Wherever a method is named below, the value is a machine-learned estimate of what it would give, not a calculation or measurement. Some random noise has been added.

For C at a site normally held by Si at the plane of contact between a-Al0.6Nd0.4O1.5 and Si (100) (remark: an idealized interface; a learned potential made the glass), the segregation energy (final minus initial energy as the dopant leaves the semiconductor interior for the best interface site) at the ML-predicted r²SCAN level of theory is -0.8 eV.
With the ML-predicted r²SCAN+rVV10 functional, the relaxed work of adhesion for a layer of Tl (0001) on a substrate of SnO2-terminated BaSnO3 (001) with O at a dose of 5.9e14 cm^-2 sandwiched between them (remark: this method failed a lab check: a work of adhesion's change between two substrates) works out to about 0.7 J/m2.
Within ML-predicted r²SCAN, the interfacial dopant segregation energy for interstitial N at the SiGe (100) face beneath a layer of CoSi (FeSi type) (remark: an idealized interface) comes to -2.28 eV.
[ML-predicted HSE] The binding energy (neutral defects, positive if bound) for a pair made of W in an interstitial position and Au in an interstitial position (W_i–Au_i) in gallium antimonide-I is 0.7 eV.
Property: dopant segregation energy (positive if the dopant prefers the semiconductor interior to every interface site); system: W at an interstitial site at the interface of Si (110) with an overlayer of Pd2Ga (relaxed from COD 8102983) (remark: an idealized interface); ML-predicted r²SCAN value: -2.5 eV.
For the complex binding energy (positive = bound) for neutral pair from neutral constituents of the Ni-Ru pair (Ni_In–Ru_In) in CuAu-I ordered In₀.₅Ga₀.₅As (compositionally ordered alloy), ML-predicted HSE yields 0.1 eV.
If ML-predicted HSE is used for a complex of a substitutional Sr impurity and a Cu interstitial defect (Sr_Si–Cu_i) in diamond cubic silicon (Fd-3m), the resulting association energy (positive if bound) for neutral pair from neutral constituents is 2.84 eV.
Result for Ruᵢ-H_S in zinc-blende ZnS, ML-predicted HSE level, E_bind (neutral pair from neutral constituents, isolated defects minus complex): 2.9 eV.
Question: For interstitial Ru next to interstitial Ta in zinc-blende SiGe (F-43m, an ordered alloy), what is the binding energy of the complex (neutral pair from neutral constituents, energy cost of separating the pair) in ML-predicted HSE? Answer: 0.8 eV.
Here the relaxed adhesion energy (work per area to split the interface, minimized over which surface keeps the impurity) for a layer of Au (001) on a substrate of WO3 (001) with 12.9 atoms/nm² of Cr sandwiched between them (remark: not checked against measurements) is given by ML-predicted r²SCAN as 1.6 J/m2.
Property: segregation energy (dopant energy at the best interface site minus that inside the semiconductor); system: substitutional Ga on the Si site at the interface of Zr5Ge3 on Si (111) (remark: an idealized interface); ML-predicted r²SCAN value: -1.1 eV.
